Estimated by a model fitted to DFT

Calculations on a complex of bismuth replacing a silicon atom and a zinc atom occupying a silicon site in 4H-SiC with ML-HSE06 yield a binding energy in the neutral charge state of 2.77 eV.
With ML-HSE06, we obtain for F at a site normally held by O immediately neighbouring Sn at a site normally held by Sr in tetragonal SrTiO3 [I4/mcm] a fixed-charge binding energy for F_O(+1) + Sn_Sr(+2) → F_O–Sn_Sr(+3) of -0.03 eV.
Calculations on Na replacing an Al atom next to Si replacing an Al atom in θ-Al2O3 with estimated HSE06 yield a complex binding energy for total charge -1 of 1.21 eV.
Calculations on substitutional Mg on the Sc site and the K_i defect on neighbouring sites in bixbyite Sc2O3 with ML-HSE06 (remark: shallow levels aren't counted) yield a position of the +1/0 level above the VBM of 0.45 eV.
With ML-estimated r2SCAN, we obtain for substitutional Te on the O sublattice diffusing with a O vacancy [0] in monoclinic ZrO2 a diffusion barrier of 2.97 eV.
With ML-HSE06, we obtain for a single Ga atom replacing B and one Ti atom in place of a host B atom on neighbouring sites in bulk hexagonal BN (remark: shallow levels aren't counted) a ε(0/-1) above the valence band maximum of 4.25 eV.
Calculations on the Li interstitial and the Hf_Mg substitutional defect side by side in MgO [Fm-3m] with ML-HSE06 (remark: shallow levels aren't counted) yield a position of the +1/0 level above the VBM of 6.29 eV.
Calculations on the La_Ga-H_i pair in zinc-blende GaAs [F-43m] with surrogate HSE06 (remark: shallow levels aren't counted) yield a +1/-1 level relative to the VBM of 0.94 eV.
With ML-predicted HSE06, we obtain for Na occupying one Cu site as a nearest neighbour of a single Y atom replacing Cu in cuprite Cu2O an energy released by the reaction Na_Cu(0) + Y_Cu(0) → Na_Cu–Y_Cu(0) of 0.14 eV.
Calculations on Fe on Zr's site next to Ti on Hf's site in Hf0.5Zr0.5O2 in hafnia's polar orthorhombic form, with Hf and Zr in alternate (001) planes with estimated HSE06 yield a binding energy (attraction positive) for Fe_Zr(-3) + Ti_Hf(-2) → Fe_Zr–Ti_Hf(-5) of -0.7 eV.
Calculations on a F interstitial defect neighboring a vanadium interstitial defect in monoclinic IGZO [No. 10] (ordered mixed crystal) with ML-hybrid DFT (HSE06) yield a binding energy (positive if they attract) (F_i(-1) + vanadium_i(+1) → F_i–vanadium_i(0)) of 0.87 eV.
With ML-estimated HSE06, we obtain for Cd on Si's site next to a vacancy of Si in β-Si3N4 [P63/m] (remark: shallow levels aren't counted) a -5/-6 level below the conduction band minimum of 1.66 eV.
Calculations on tin on the aluminum site beside antimony on the aluminum site in wurtzite AlN with estimated HSE06 yield a pair binding energy (Sb_Al(+2) + Sn_Al(+1) → Sb_Al–Sn_Al(+3)) of -1.09 eV.
Calculations on chlorine in place of one tellurium atom paired with tin at a zinc site in ZnTe [F-43m] with surrogate HSE06 (remark: shallow levels aren't counted) yield a thermodynamic charge transition level (+1/-1) from the valence band of 1.76 eV.
Calculations on the Si_Ce-V_O complex in fluorite CeO2 with surrogate HSE06 (remark: shallow levels aren't counted) yield a charge transition level (+2/+1) below the conduction band minimum of 0.57 eV.
With estimated r2SCAN, we obtain for Be atom at an interstitial site [+2] in LaAlO3 [R-3c] (rhombohedral) a hopping barrier for long-range diffusion of 1.17 eV.